{"formula": "Cu(001)–SrMoO4(001) (scheelite structure) interface", "xc": "ML-r2SCAN+rVV10", "remark": "this method failed a lab check", "work of interfacial separation per unit area [J/m²]": 0.7}
{"formula": "Pd(110)–monolayer GeS interface", "xc": "ML-r2SCAN+rVV10", "rigid work of separation [J/m²]": 3.5}
{"formula": "Hf11In4", "sg": "Cmmm, orthorhombic", "xc": "ML-r2SCAN meta-GGA", "E_f [eV atom⁻¹]": -0.1}
{"formula": "Ru(Li) alloy at 650 K", "xc": "ML-r2SCAN meta-GGA", "free energy of solute segregation to grain boundaries [eV]": -0.5}
{"formula": "Ca2Mg2GeSi", "sg": "P4mm", "case": "Ni on Mg's site", "xc": "ML-r2SCAN with HSE06 band edges", "remark": "further charges may be stable", "(-/0) CTL above the VBM [eV]": 0.1}
{"formula": "K0.5Na0.5TaO3/Sr0.5Ca0.5Sn0.5Ti0.5O3, pseudomorphic on SrTiO3(001)", "xc": "an ML model of a dielectric-dependent hybrid + spin-orbit coupling", "remark": "this method failed a lab check", "CBO (Sr0.5Ca0.5Sn0.5Ti0.5O3 − K0.5Na0.5TaO3) [eV]": 1.2}
{"formula": "O9P3Zn", "sg": "Cc, monoclinic", "xc": "ML-r2SCAN meta-GGA", "plasma frequency ωp [eV]": 0.6}
{"formula": "Co4Cu5", "sg": "I4/mmm", "case": "(301) surface", "xc": "an ML model of the study of adsorption in HSE06+D4 (starting from r2SCAN's structures)", "F adsorption energy (HSE06+D4) [eV]": -0.7}
{"formula": "KTaO3/PbZrO3 on SrTiO3(001)", "xc": "an ML model of a dielectric-dependent hybrid + spin-orbit coupling", "remark": "this method failed a lab check", "CBO (PbZrO3 − KTaO3) [eV]": 0.5}
{"formula": "Rb2BaPaS4", "sg": "P2/m", "xc": "ML-r2SCAN+rVV10", "E_f [eV atom⁻¹]": -1.9}
{"formula": "Bi(0001)–LaOBr(001) (matlockite structure) interface", "xc": "ML-r2SCAN+rVV10 with HSE06 band edges", "n-type Schottky barrier [eV]": 1.6}
{"formula": "Ce2Si4Zr3", "sg": "P4_12_12, tetragonal", "case": "(103) slab", "xc": "ML-r2SCAN+rVV10", "surface energy [J/m²]": 1.9}
{"formula": "AuBa2Cd3In4", "sg": "P-4m2, tetragonal", "xc": "ML-r2SCAN meta-GGA", "plasma frequency ωp [eV]": 4.7}
{"formula": "CaY7In4", "sg": "P4/nmm", "xc": "ML-r2SCAN meta-GGA", "modulus of elasticity in shear [GPa]": 31}
{"formula": "GaInO4Zn", "sg": "Cmcm, orthorhombic", "case": "Li substituting for Zn", "xc": "ML-DD-RSH-CAM", "remark": "further charges may be stable", "(-/0) CTL above the VBM [eV]": 2.1}
{"formula": "Fe10Ir3Mg2Zr9", "sg": "R3m, rhombohedral", "xc": "ML-r2SCAN meta-GGA", "plasma frequency ωp [eV]": 1.9}
{"formula": "Ag(001)–MgF2(101) (rutile structure) interface", "xc": "ML-r2SCAN+rVV10", "remark": "this method failed a lab check", "work of interfacial separation per unit area [J/m²]": 0.5}
{"formula": "Te5U2Zr", "sg": "Pnma, orthorhombic", "xc": "ML-r2SCAN meta-GGA", "modulus of elasticity in shear [GPa]": 30}
{"formula": "trigonal HfS2(0001)/cubic PbS(100) heterojunction", "xc": "ML-r2SCAN+rVV10 with HSE06 band edges", "VBO (HfS2 − PbS) [eV]": -1.7}
{"formula": "a-SiO2/(In,Mg)Ox/a-HfO2 (In:Mg = 50:50 in the interlayer)", "xc": "ML-r2SCAN meta-GGA", "remark": "a learned potential made the glass; this method failed a lab check; the HfO2 is largely crystalline", "ΔVth [V]": -0.27}
{"formula": "K5NPo", "sg": "P4/mmm, tetragonal", "xc": "ML-r2SCAN+rVV10", "predicted E_gap [eV]": 0.1}
{"formula": "Ba8Au2S", "sg": "C2/m", "xc": "ML-r2SCAN meta-GGA", "modulus of elasticity in shear [GPa]": 6}
{"formula": "amorphous In72Si17Bi11 oxide", "xc": "ML-r2SCAN+rVV10", "remark": "a learned potential made the glass", "volumetric mass density [g/cc]": 6.4}
{"formula": "ClO2V", "sg": "P4/n, tetragonal", "case": "(100) slab, from the bulk band edges", "xc": "ML-r2SCAN meta-GGA", "E_vac − E_VBM [eV]": 8.4}
{"formula": "MgMoO4·H2O", "sg": "P-1, triclinic", "case": "Fe substituting for Mg", "xc": "ML-r2SCAN with HSE06 band edges", "remark": "further charges may be stable", "(0/+) CTL above the VBM [eV]": 3.3}
{"formula": "CoRh13Sr6Zn", "sg": "F-43m, cubic", "xc": "ML-r2SCAN meta-GGA", "B0 [GPa]": 114}
{"formula": "34BaO-34ZrO2-32HfO2 glass (mol%)", "xc": "ML-r2SCAN+rVV10", "remark": "a learned potential made the glass", "volumetric mass density [g/cc]": 6.4}
{"formula": "Al0.25Ga0.75As0.8125P0.1875/In0.0625Al0.9375As on GaAs(001)", "xc": "ML-HSE06 + spin-orbit coupling", "remark": "this method failed a lab check", "CBO (In0.0625Al0.9375As − Al0.25Ga0.75As0.8125P0.1875) [eV]": -0.2}
{"formula": "S2SbTl", "sg": "P2_1/c, monoclinic", "case": "neutral Sb-site vacancy, antimony chemical potential at its upper limit", "xc": "ML-r2SCAN+rVV10", "energy of formation [eV]": 2.3}
{"formula": "YRhGe", "sg": "Pnma", "xc": "ML-r2SCAN meta-GGA", "predicted E_gap [eV]": 0.0}
{"formula": "cubic ZnSe(111)A/tetragonal CuGaS2(110) heterojunction", "xc": "ML-r2SCAN+rVV10 with HSE06 band edges", "VBO (ZnSe − CuGaS2) [eV]": -0.2}
{"formula": "28.2La2O3-42.3HfO2-29.5GeO2 glass (mol%)", "xc": "ML-r2SCAN with HSE06's shift", "remark": "a learned potential made the glass; this method failed a lab check", "predicted Tauc gap energy ET [eV]": 5.4}